| formula | symmetry | functional | ħω_p,min [eV] |
|---|---|---|---|
| Sr2Pt2Cu | Immm | ML-DFT-r2SCAN | 3.3 |
| rhombohedral Rh5Ge2 | R3m | ML-DFT-r2SCAN | 3.0 |
| tetragonal Mo4GaAu | P4/mcc | ML-DFT-r2SCAN | 3.0 |
| monoclinic Sn2NiSe4 | C2/m | ML-DFT-r2SCAN | 1.2 |
| orthorhombic ScGaSn14Pd9 | Amm2 | ML-DFT-r2SCAN | 2.9 |
| tetragonal Ca4Ge3Si | I-4 | ML-DFT-r2SCAN | 1.1 |
| tetragonal La2CdIr3B4 | P-4m2 | ML-DFT-r2SCAN | 2.3 |
| orthorhombic Pd2Zn3In | Fmmm | ML-DFT-r2SCAN | 5.8 |
| orthorhombic CaIn18Au12 | Pmmm | ML-DFT-r2SCAN | 4.2 |
| SrAu5Pd2 | Immm | ML-DFT-r2SCAN | 4.3 |
| hexagonal Y6Zr3Ga7Pd3 | P63/mmc | ML-DFT-r2SCAN | 1.4 |
| orthorhombic VMnCo4Ge2 | Amm2 | ML-DFT-r2SCAN | 2.1 |
| BaSr6Zn8Cl3 | P-3m1 | ML-DFT-r2SCAN | 1.1 |
| monoclinic In2Ga5Al5 | C2/m | ML-DFT-r2SCAN | 6.4 |
| Ca8Ag3Ge2Au3 | P-1 | ML-DFT-r2SCAN | 1.8 |
| monoclinic YAl4Zn4Ag7 | Pm | ML-DFT-r2SCAN | 4.3 |
| orthorhombic YRu2SiC | Cmcm | ML-DFT-r2SCAN | 2.8 |
| monoclinic Sc3TiNb3 | C2/m | ML-DFT-r2SCAN | 2.0 |
| trigonal LiMgAgSn2Au | P31m | ML-DFT-r2SCAN | 5.1 |
| trigonal InAg3BS3 | P-3m1 | ML-DFT-r2SCAN | 1.4 |
| SrZr7 | Immm | ML-DFT-r2SCAN | 1.8 |
| monoclinic Ba2PdAg | P21/m | ML-DFT-r2SCAN | 3.0 |
| monoclinic Sc6TeSe5 | C2/m | ML-DFT-r2SCAN | 2.7 |
| tetragonal Sn3AsSe2 | I4/mmm | ML-r2SCAN+rVV10 | 3.1 |
| trigonal Ca7Zn21Pt4 | P-3m1 | ML-DFT-r2SCAN | 3.5 |
| tetragonal VNb2Sb | P42/mmc | ML-DFT-r2SCAN | 2.0 |
| hexagonal Sc2AuGa | P6/mmm | ML-DFT-r2SCAN | 3.1 |
| monoclinic Pd2TiB6 | C2/m | ML-DFT-r2SCAN | 2.9 |
| orthorhombic Cr6PdRh5 | Fmmm | ML-DFT-r2SCAN | 3.1 |
| monoclinic Nb2NiP | P21/m | ML-DFT-r2SCAN | 2.8 |
| La10GeSb3Te8Pd | Cm | ML-r2SCAN+rVV10 | 1.4 |
| tetragonal Mn3Ge | I4/mmm | ML-DFT-r2SCAN | 3.1 |